Estimates for ideal, clean interfaces

crystal & functional & remark & result \\
\hline
ZrRu(110)/YPtSb(110) interface & ML-r2SCAN+rVV10 & this method failed a lab check: work of separation & work of separation per unit area 3.34 J m⁻² \\
film of Al(001) on CoSi$_{2}$(110) & ML-r2SCAN+rVV10 & this method has passed no lab check, and failed one on pairs that react & interface separation energy 2.72 J m⁻² \\
P4/nmm LaSF(001) on Fm-3m MgO(100) & ML-r2SCAN+rVV10 & - & work of separation per unit area 0.39 J m⁻² \\
P6/mmm NdGa2(0001) on P-3m1 MgO2H2(0001) & ML-r2SCAN+rVV10 & this method failed a lab check: work of separation & work of separation per unit area 0.86 J m⁻² \\
P63/mmc CuS(0001) on I4/mcm CoSn2(100) & ML-r2SCAN+rVV10 & - & work of separation per unit area 1.38 J m⁻² \\
P63mc CdS(11-20) on Pmn21 AgCd2GaS4(100) & ML-r2SCAN+rVV10 & - & work of separation per unit area 1.15 J m⁻² \\
NiS(02-21)/PrSF(001) interface & ML-r2SCAN+rVV10 & this method failed a lab check: work of separation & work of separation per unit area 0.77 J m⁻² \\
KZnF$_{3}$(100)/rhombohedral CuAlO$_{2}$(01-12) interface & ML-r2SCAN+rVV10 & - & work of separation per unit area 1.56 J m⁻² \\